Machine-learning estimates, not calculations

| formula | theory | remark | work of separation [J/m²] |
|---|---|---|---|
| cubic RuSi (110) on rhombohedral NaScO2 (10-14) | ML-estimated r²SCAN+rVV10 | - | 1.2 |
| cubic Cu3Au (111) on cubic Na2S (111) | ML-estimated r²SCAN+rVV10 | this method failed a lab check: work of separation | 0.6 |
| orthorhombic In4Se3 (010) on cubic InP (110) | ML-estimated r²SCAN+rVV10 | - | 0.5 |
| Im-3m Nb(111) on R-3m NiCl2(0001) | ML-estimated r²SCAN+rVV10 | this method failed a lab check: work of separation | 0.7 |
| cubic GaN (111)A on trigonal MgO2H2 (0001) | ML-estimated r²SCAN+rVV10 | - | 0.5 |
| P21/m ZrSe3(001) on Fm-3m MnS(100) | ML-estimated r²SCAN+rVV10 | - | 0.4 |
| tetragonal MnPd (110) on monoclinic Cu2GeSe3 (010) | ML-estimated r²SCAN+rVV10 | this method failed a lab check: work of separation | 1.8 |
| orthorhombic BaPd (010) on orthorhombic P (010) | ML-estimated r²SCAN+rVV10 | this method failed a lab check: work of separation | 1.1 |
| cubic Sc3InN (111) on monoclinic TaSe3 (10-1) | ML-estimated r²SCAN+rVV10 | - | 1.8 |
| Fm-3m Au(110) on P63/mmc Zr(10-11) | ML-estimated r²SCAN+rVV10 | - | 4.1 |
| tetragonal AgTaF6 (001) on cubic K2PtCl6 (100) | ML-estimated r²SCAN+rVV10 | - | 0.5 |
| Fm-3m Al(110) on Pnma Ca3SiO(100) | ML-estimated r²SCAN+rVV10 | this method failed a lab check: work of separation | 1.6 |
| trigonal HfSe2 (0001) on cubic Rb2TeCl6 (111) | ML-estimated r²SCAN+rVV10 | - | 0.2 |
| cubic ScS (100) on monoclinic HfS3 (001) | ML-estimated r²SCAN+rVV10 | this method failed a lab check: work of separation | 1.3 |
| cubic SrPd2 (110) on cubic C (110) | ML-estimated r²SCAN+rVV10 | this method failed a lab check: work of separation | 2.9 |
| orthorhombic ZrGe (001) on trigonal Co2AlSi2 (0001) | ML-estimated r²SCAN+rVV10 | - | 3.1 |
| Pd (111)/B-terminated TaB2 (0001) (aluminium diboride type) | ML-estimated r²SCAN+rVV10 | this method has passed no lab check, and failed one on pairs that react | 3.9 |
| Pm-3m SrTl(110) on Fm-3m HoS(100) | ML-estimated r²SCAN+rVV10 | - | 1 |
| hexagonal RhTe (10-10) on cubic YPtSb (110) | ML-estimated r²SCAN+rVV10 | this method failed a lab check: work of separation | 1.2 |
| cubic InTe (111) on orthorhombic HfGe2 (021) | ML-estimated r²SCAN+rVV10 | - | 1.1 |
| Co (0001)/ReB2 (10−10) (rhenium diboride type) | ML-estimated r²SCAN+rVV10 | this method has passed no lab check, and failed one on pairs that react | 4.6 |
| I-42m Cu2ZnGeSe4(101) on Fm-3m LiBr(100) | ML-estimated r²SCAN+rVV10 | - | 0.2 |
| I41/amd Mo2N(001) on P63/mmc Sr(10-10) | ML-estimated r²SCAN+rVV10 | - | 1.7 |
| hexagonal Os (10-10) on orthorhombic Sr2Sn (001) | ML-estimated r²SCAN+rVV10 | this method failed a lab check: work of separation | 2.5 |